A fitted model's guesses.

Crystal; Symmetry; Functional; Remark; Result
PrB2O4Br; #4; ML-r²SCAN+rVV10; -; incompressibility 69 GPa
amorphous (SiO2)0.773(GeO2)0.122(Y2O3)0.055(B2O3)0.05; -; ML-r²SCAN+rVV10; a learned potential made the glass; ΔEf -2.86 eV atom⁻¹